We used a machine-learned model to estimate what the named method would give for every value below; these are not calculations or measurements. Some random noise has been added.

Evaluating the relaxed separation work (lower of the values for leaving the impurity on the film or on the substrate) for the Au (111)/RuO2 (101) junction incorporating 6.2 atoms of carbon per square nanometre (remark: this method has passed no lab check, and failed one on pairs that react) with estimated r2SCAN+rVV10 gives about 0.63 J m-2.
Turning to a layer of Cr (110) on a substrate of WB (112) with 1/2 ML of chromium sandwiched between them (remark: not checked against measurements), the estimated r2SCAN meta-GGA relaxed separation energy per unit area amounts to 3.7 J m-2.
For Ir (001) deposited over an amount of chromium equivalent to 1/4 ML on NaF (001) (remark: this method failed a lab check: a work of adhesion's change between two substrates), the estimated r2SCAN+rVV10 relaxed work of adhesion is 1.26 J m-2.
The short answer is that the estimated HSE06 hybrid DFT binding energy of the complex for neutral defects (energy cost of separating the pair) for C in an interstitial position neighboring a Be-on-Ti substitution in rutile titanium(IV) oxide is about 4.05 eV.
For the segregation energy (dopant energy at the best interface site minus that inside the semiconductor) for the Hf_i defect placed at the C49-TiSi2-on-SiGe (100) interface (remark: an idealized interface), the estimated r2SCAN meta-GGA value is about -2.7 eV.
Q: What is the estimated HSE06 hybrid DFT capture energy (drop in energy on adding one neutral interstitial to the neutral cluster) for the defect in diamond cubic silicon made by adding interstitial lithium to the dopant-decorated vacancy In3V? A: about 0.6 eV.
With the estimated HSE06 hybrid DFT functional, the E_bind (isolated defects minus complex) for neutral defects for the W-Ta pair (W_i–Ta_i) in cubic zinc selenide works out to about 2.5 eV.
Property: binding energy (positive = bound) for neutral pair from neutral constituents; system: Sn on Si's site next to interstitial Ag in zinc-blende SiGe (F-43m, an ordered alloy); estimated HSE06 hybrid DFT value: about 0.2 eV.
In this work, the E$_{bind}$ for neutral pair from neutral constituents (energy cost of separating the pair) for a Co–Y defect pair (Co$_{\mathrm{i}}$–Y$_{\mathrm{Si}}$) in ZrSiO$_4$ (I4$_1$/amd) at the estimated HSE06 hybrid DFT level is 6.42 eV.
Estimated r2SCAN meta-GGA puts the work of adhesion (energy per area to part the interface into relaxed surfaces, leaving the impurity where the energy is lower) for the NiAl (110)-on-Ti-terminated TiB2 (0001) interface carrying boron at a dose of 8.0e14 cm^-2 (remark: not checked against measurements) at 3.95 J m-2.
When a pair made of a substitutional Bi impurity at the Te site and an Al interstitial in cubic cadmium(II) telluride is treated with estimated HSE06 hybrid DFT, the pairing energy (> 0 is attractive) for neutral pair from neutral constituents is about 2.3 eV.
Using estimated r2SCAN meta-GGA, we find that the segregation energy (minimum dopant energy over interface sites minus its energy within the semiconductor) for a substitutional boron atom at the interface between TaMoN and Ge (100) (remark: an idealized interface) is -0.4 eV.
Estimated HSE06 hybrid DFT puts the E$_{bind}$ (neutral defects, > 0 is attractive) for interstitial Cl next to interstitial Zr in HfSiO4 (I41/amd) at about 6.3 eV.
Method: estimated r2SCAN meta-GGA; property: relaxed work of separation; structure: Ag (111) bonded to VN (001) with 6.0 atoms/nm² of hydrogen in between (remark: not checked against measurements); value: 0.9 J m-2.
